Machine-learning estimates, not calculations

formula	method	remark	W<sub>sep</sub> [J/m2]
Pm-3m Sc3InN(100) on Im-3m Li(110)	ML-r²SCAN+rVV10	-	1.5
Ag(111) bonded to Y-terminated YB<sub>2</sub>(0001)	ML-r²SCAN+rVV10	this method has passed no lab check, and failed one on pairs that react	2.3